Machine-learning estimates, not calculations

With ML-estimated r2SCAN+rVV10, we obtain for an I4/mcm copper dialuminide (211)/R3̄m bismuth(011̄2) stack a work of separation of 1.13 J/m². With ML-estimated r2SCAN+rVV10, we obtain for P42/mnm MnO2(101) on P-421m BaTe3(100) a work of separation of 0.82 J/m².